Estimates, from a fitted model

Each compound, then its ML-estimated lattice constant a [Å]
I41/amd NaBrO4, 5.654
cadmium manganese selenide (Cd0.91Mn0.09Se) (P63mc), 4.770
P-3 Rb4SnP0.01Sb5.99, 11.95
F-43m VCrSiRu, 6.064
P4mm PbMg0.06Ba0.14Nb0.4Ti0.4O3, 3.981
P-3m1 Ca2MgBaGe2O8, 5.462
Fd-3m Ni1.66Zn0.34GeO4, 8.40
Tb-Cu-Zn-Bi compound TbCuZnBi2 (P-3m1), 4.464
silver chromium vanadium fluoride (AgCrVF6) (P-31c), 5.549
Fm-3m AlAg2Pd, 5.506
zirconium manganese germanide (ZrMnGe) (P-62m), 6.71
I4/m Zr9Mg11, 6.97
manganese iron sulfide (MnFe2S4) (Fd-3m), 9.66
cobalt iron sulfide (Co0.9Fe0.1S0.963) (P4/nmm), 6.65
P-3m1 Gd2Se2HgS2, 8.22
P63/m Na2Fe2Te3S9, 9.57